ML-r2SCAN predicts that the v_{O}^0 defect in N5O9 in P-1 (O-rich limit) has a formation energy of 0.69 eV.
ML-r2SCAN+rVV10 with HSE06 band edges gives CoAl (100) [Pm-3m] on CaO2 (001) [I4/mmm] (remark: this method failed a lab check) a φBn of 3.39 eV.